Within ML-r2SCAN+rVV10, PdCoO2 (01-12) on BaB2Se6 (001) (remark: this method failed a lab check) is found to have a W_sep of 0.61 J m-2.
PtSi (011) on Bi4Se3 (0001) was studied in ML-r2SCAN+rVV10 (remark: this method failed a lab check), where its W_sep equals 0.80 J m-2.
Within ML-r2SCAN+rVV10, Fm-3m Pd(100) on Pm-3m CoGa(110) (remark: this method failed a lab check) is found to have a W_sep of 3.94 J m-2.
LaCuO3 (01-12) on trigonal La2O3 (0001) was studied in ML-r2SCAN+rVV10 (remark: this method failed a lab check), where its W_sep equals 1.93 J m-2.
Within ML-r2SCAN+rVV10, Ni3N (0001) on Mo3Si (100), fit 3 (remark: this method failed a lab check) is found to have a W_sep of 4.76 J m-2.
TiB (001) on CoSi (100) was studied in ML-r2SCAN+rVV10 (remark: this method failed a lab check), where its W_sep equals 4.37 J m-2.
InF3 (0001) on ZnO (11-20), fit 3 was studied in ML-r2SCAN+rVV10 (remark: this method failed a lab check), where its W_sep equals 1.24 J m-2.
Na2O (111) on CaSc2O4 (001) was studied in ML-r2SCAN+rVV10 (remark: this method failed a lab check), where its W_sep equals 0.82 J m-2.